Machine-learning estimates, not calculations

Al on Zn's site next to Cl on Te's site in zinc-blende ZnTe was studied in surrogate HSE06 (remark: shallow levels aren't counted), where its (+2/0) level measured from the valence band maximum equals 1.31 eV.
The Fe_Zr-N_i pair in Hf0.5Zr0.5O2 in hafnia's polar orthorhombic form, with Hf and Zr in alternate (001) planes was studied in ML-predicted HSE06, where its fixed-charge binding energy (q = -5) equals -0.11 eV.
The Cl-on-O substitution in the first coordination shell of Ca occupying one Si site in ZrSiO4 [I41/amd] was studied in ML-HSE06, where its energy gain upon Ca_Si(-2) + Cl_O(+1) → Ca_Si–Cl_O(-1) equals 1.59 eV.
Within ML-HSE06, Al on Si's site next to Te on N's site in beta-Si3N4 is found to have a pair binding energy (Al_Si(0) + Te_N(+2) → Al_Si–Te_N(+2)) of 1.71 eV.